Surrogate-model predictions

We ran ML-HSE06 on one O atom in an interstitial position as a nearest neighbour of an empty As lattice site in zinc-blende AlAs and found that its binding energy (positive if they attract) (Fermi level at the valence band's top) is 1 eV.

When a magnesium atom occupying a silicon site paired with a Cu_i interstitial in α-quartz SiO2 is calculated with ML-estimated HSE06, the binding energy evaluated at mid-gap is 2.9 eV.

We ran ML-predicted HSE06 on As on the O site paired with Sc on the Hf site in monoclinic HfO2 and found that its pair binding energy (As_O(+1) + Sc_Hf(-1) → As_O–Sc_Hf(0)) is 0.64 eV.

We ran ML-predicted HSE06 on Cl in place of one Ge atom beside C substituting for Ge in diamond-cubic Ge (Fd-3m) and found that its energy gain upon C_Ge(0) + Cl_Ge(0) → C_Ge–Cl_Ge(0) is 0.91 eV.

We ran ML-HSE06 on B on C's site next to interstitial Cl in diamond (C) and found that its binding energy (positive if they attract) (B_C(-1) + Cl_i(+1) + h⁺ → B_C–Cl_i(+1)) is 2.04 eV.

When the Ge_Ga-W_Ga pair in wurtzite GaN (P63mc) is calculated with surrogate HSE06, the neutral binding energy is 0.05 eV.

When the nearest-neighbour pair of the F_C substitutional defect and Fe at an interstitial site in 4H-SiC is calculated with ML-estimated HSE06, the charge-neutral pair binding energy is 1.96 eV.

When interstitial Cu and a single Fe atom replacing Sn side by side in α-SnO is calculated with estimated HSE06, the binding energy for Fe_Sn(0) + Cu_i(+1) → Fe_Sn–Cu_i(+1) is 0.27 eV.

We ran ML-estimated HSE06 on C substituting for O immediately neighbouring Y at a site normally held by Ga in β-Ga2O3 and found that its charge-conserving binding energy for C_O(-1) + Y_Ga(0) → C_O–Y_Ga(-1) is -0.65 eV.

We ran surrogate HSE06 on Mg in place of one Mo atom paired with Sr on the Mo site in molybdenite (MoS2) (P63/mmc) and found that its energy gain upon Mg_Mo(-2) + Sr_Mo(-1) → Mg_Mo–Sr_Mo(-3) is 0.45 eV.

We ran ML-HSE06 on a nearest-neighbor pair of W at a Ge site and N in place of one O atom in rutile GeO2 and found that its binding energy of the complex formed via N_O(0) + W_Ge(+2) → N_O–W_Ge(+2) is 0.13 eV.

When the Sc-on-In substitution in the first coordination shell of Zr on the In sublattice in bixbyite In2O3 is calculated with estimated HSE06, the binding energy (positive if they attract) (Sc_In(+1) + Zr_In(+1) → Sc_In–Zr_In(+2)) is -0.15 eV.

When a Fe interstitial next to a Fe interstitial in wurtzite ZnO is calculated with estimated HSE06, the energy gain upon Fe_i(+1) + Fe_i(+2) → Fe_i–Fe_i(+3) is -0.6 eV.

We ran ML-predicted HSE06 on the nearest-neighbour configuration of interstitial Be and Li on the Al sublattice in wurtzite AlN and found that its binding energy (positive if they attract) (Fermi level at the conduction band's bottom) is 0.63 eV.

When the Cd_Al substitutional defect as a nearest neighbour of Ca occupying one Al site in α-Al2O3 is calculated with surrogate HSE06, the binding energy evaluated at the valence band's top is 0.09 eV.

We ran ML-HSE06 on Ga occupying one Si site and a single Al atom replacing Si side by side in silicon and found that its binding energy (positive if they attract) (Al_Si(-1) + Ga_Si(-1) → Al_Si–Ga_Si(-2)) is -0.67 eV.

When an As_P substitution paired with P replacing an In atom in zinc-blende InP is calculated with ML-estimated HSE06, the binding energy (positive if they attract) (As_P(0) + P_In(+2) → As_P–P_In(+2)) is 0.18 eV.

When a pair made of the vanadium interstitial and a Ga-for-O substitution in rhombohedral perovskite lanthanum aluminum oxide is calculated with ML-predicted HSE06, the binding energy for Ga_O (q = -2) + vanadium_i (q = -1) -> (Ga_O–vanadium_i) (q = -3) (> 0 is attractive) is 0.84 eV.

When a single Te atom replacing O and Mo on the Zr sublattice on neighbouring sites in monoclinic ZrO2 is calculated with ML-estimated HSE06, the binding energy associated with Mo_Zr(-1) + Te_O(-2) → Mo_Zr–Te_O(-3) is 1.02 eV.

When a complex of substitutional K on the W sublattice and a vacancy on the W site in 2H-WSe2 (P63/mmc) is calculated with ML-HSE06, the association energy for K_W(+1) + v_W(0) → K_W–v_W(+1) is 3.14 eV.

We ran surrogate HSE06 on the Ge_B-Hf_B pair in h-BN (P63/mmc) and found that its association energy for Ge_B(+1) + Hf_B(+1) → Ge_B–Hf_B(+2) is -0.71 eV.

When substitutional K on the Zn sublattice next to P at an In site in crystalline InGaZnO4, with Ga and Zn ordered in rows is calculated with estimated HSE06, the binding energy of the +3 complex is 0.33 eV.

When the nearest-neighbour pair of substitutional K on the W site and Mo on the W sublattice in 2H-WS2 (P63/mmc) is calculated with estimated HSE06, the pair binding energy (K_W(-2) + Mo_W(0) → K_W–Mo_W(-2)) is 0.04 eV.

When C substituting for F immediately neighbouring the V_F defect in fluorite CaF2 is calculated with ML-HSE06, the binding energy associated with C_F(-2) + v_F(+1) → C_F–v_F(-1) is 2.04 eV.

We ran surrogate HSE06 on the first-neighbour pair formed by one As atom in place of a host Ga atom and the In-on-Ga substitution in zinc-blende GaAs and found that its binding energy of the pair in charge state +1 is 0.03 eV.

When carbon on the sulfur site paired with a fluorine atom at an interstitial site in zinc-blende ZnS (F-43m) is calculated with surrogate HSE06, the binding energy (attraction positive) for C_S(0) + F_i(+1) → C_S–F_i(+1) is 2.48 eV.

When W on the Hf site next to the Zr vacancy in HfZrO4 (Pc) (an ordered alloy) is calculated with ML-predicted HSE06, the binding energy with pair and constituents neutral is 4.23 eV.

When a Sb atom occupying a Si site paired with a Ti_Hf substitution in hafnon, HfSiO4 is calculated with surrogate HSE06, the binding energy of the complex formed via Sb_Si(-1) + Ti_Hf(-1) → Sb_Si–Ti_Hf(-2) is 0.23 eV.